| Crystal | Symmetry | System | Theory | Remark | Result |
|---|---|---|---|---|---|
| α-thorium tetrachloride | - | - | ML-r²SCAN+rVV10 | without LO-TO splitting | highest zone-center phonon 298 cm-1 |
| BaO₆TaV | P2₁ | temperature: 300 | ML-r2SCAN | - | mean lattice thermal conductivity with one isotope of each element at 300 K by the Boltzmann equation in r2SCAN 1.45 W/(m K) |
| a-Se₀.₃₅Ge₀.₂₉Sb₀.₂₁Si₀.₁₅ | - | - | ML-r²SCAN+D3 | a learned potential made the glass | formation energy -0.06 eV/atom |
| a-Si₀.₅₁Y₀.₃₆Mg₀.₁₃O₁.₆₉ | - | - | ML-r²SCAN with HSE06's shift | a learned potential made the glass; this method failed a lab check | predicted Tauc gap 6.34 eV |
| Cs₂S₃SeY₂ | P3m1 | - | ML-r²SCAN+rVV10 | - | bulk modulus 47.3 GPa |
| Co₃GeRh (101̄3) | P3̄m1 | - | ML-r2SCAN | - | surface energy 1.81 J/m2 |
| In₀.₂₅Ga₀.₇₅As–Al₀.₅Ga₀.₅As₀.₃₁₂₅Sb₀.₆₈₇₅ heterointerface, strained to In₀.₃₇₅Al₀.₆₂₅As (001) | - | - | ML-HSE06 with spin–orbit coupling | this method failed a lab check | hole barrier from the first layer into the second -0.41 eV |
| Cu₄ScSe₄ (103) | I4̄2m | - | ML-r2SCAN | - | surface energy 0.41 J/m2 |